amorphous SiO$_{2}$/HfO$_{2}$ stack with an oxide layer whose cations are 75% gadolinium and 25% titanium / ML-r2SCAN meta-GGA (remark: a learned potential made the glass; this method failed a lab check; the HfO2 is largely crystalline) / threshold shift -0.322 V
Cl$_{2}$S$_{2}$Th [C2/m] / ML-r2SCAN+rVV10 / hole mass 3.3 m_e
Be$_{2}$Eu$_{2}$F$_{12}$NaRb [P2$_{1}$/m], (010) facet / ML-r2SCAN meta-GGA / surface energy 0.44 J/m²
junction between Hg$_{0.6875}$Mg$_{0.3125}$S and Hg$_{0.5625}$Cd$_{0.4375}$S$_{0.4375}$Se$_{0.5625}$, pseudomorphic on InP(001) / ML-HSE06 with spin–orbit coupling (remark: this method failed a lab check) / hole barrier from the first layer into the second -0.43 eV
SCl2O6 [C2/c], O vacancy / ML-HSE06 hybrid DFT (remark: further charges may be stable) / transition level above valence band (0/-1) 3.66 eV
Cu$_{4}$Ga$_{2}$Zn$_{3}$ [R$\bar{3}$m], (20$\bar{2}$5) facet / ML-r2SCAN+rVV10 / surface energy 1.39 J/m²
Nb$_{2}$Ni$_{3}$Sr$_{3}$ [Cmmm] / ML-r2SCAN meta-GGA / plasma frequency 2.50 eV
H in Cu at 700 K / ML-r2SCAN meta-GGA / free energy of segregation to grain boundaries -0.20 eV
junction between Zn$_{0.6875}$Cd$_{0.3125}$Se and GaAs$_{0.9375}$Sb$_{0.0625}$, pseudomorphic on Ge(110) / ML-HSE06 with spin–orbit coupling (remark: this method failed a lab check) / electron barrier from the first layer into the second 0.13 eV
Ni(001) on N-ended Ta2N(−12−11) (ε-Fe2N structure) / ML-r2SCAN+rVV10 (remark: this method failed a lab check) / work of separation 4.02 J/m²
SrAu9Al2 [I41/amd] / ML-r2SCAN meta-GGA / formation energy -0.40 eV per atom
LaO$_{2}$ [C2/c] / ML-r2SCAN meta-GGA / mean electron effective mass 1.21 electron masses
2L-TaMnTe$_{3}$ / ML-r2SCAN+rVV10 (remark: this method failed a lab check) / work of separation 0.327 J/m²
AgLaSr$_{2}$Te$_{4}$ [P2/m] / ML-r2SCAN+rVV10 / bulk modulus 40.4 GPa
Na2Pt3Ga [R-3m], neutral Pt vacancy, Pt-rich / ML-r2SCAN meta-GGA / formation energy 1.74 eV
amorphous Si55Mg45 oxynitride with 25% N / ML-r2SCAN+rVV10 (remark: a learned potential made the glass) / density 2.83 g/cm³